# Machine-learning estimates for materials that may not exist (not simulated directly)

Task: estimate the ML-HSE06 result for SrCuAtO<sub>6</sub> (space group P312).
Answer: estimated band gap 2.53 eV